Surrogate-model predictions for possibly hypothetical materials:

Compound, Symmetry, System, Method, Ionisation energy [eV]
Nb2Mo2O11, R-3m, "(10-14) surface, from the bulk band edges", ML-r2SCAN+rVV10, 8.7
CrScN2(10-11), "R-3m, No. 166", from the bulk band edges, ML-HSE, 3.9
PbCa4S5(201), "C2/m, No. 12", from the bulk band edges, ML-HSE, 5.2
InYTeO6(10-12), "P-31c, No. 163", from the bulk band edges, ML-HSE, 8.5